Estimated by a model fitted to DFT

At the ML-estimated HSE06 level, a complex of the C interstitial and an interstitial Cl atom at nearest-neighbour separation in 4H-SiC in P63mc (remark: shallow levels aren't counted) shows a +1/0 charge-state transition energy above the VBM of 2.01 eV.
At the ML-predicted HSE06 level, Re on Al's site next to Y on Al's site in α-Al2O3 shows a binding energy (positive if they attract) (between neutral defects) of 0.28 eV.
According to estimated HSE06, Be substituting for Hf next to the Ta-on-Hf substitution in monoclinic HfO2 in P21/c has an energy lowering upon pairing, Be_Hf(-2) + Ta_Hf(+1) → Be_Hf–Ta_Hf(-1) of 0.74 eV.